At the ML-r2SCAN+rVV10 level, amorphous aluminum lanthanum bismuth oxide (La/(Al+La+Bi) = 0.4, Bi/(Al+La+Bi) = 0.1) (remark: a learned potential made the glass) shows a formation energy of -3.27 eV atom⁻¹.
At the ML-r²SCAN level, W–Pt–Fe amorphous alloy (73 at.% W, 19 at.% Pt and 8 at.% Fe) (remark: a learned potential made the glass) shows a formation energy of 0.23 eV atom⁻¹.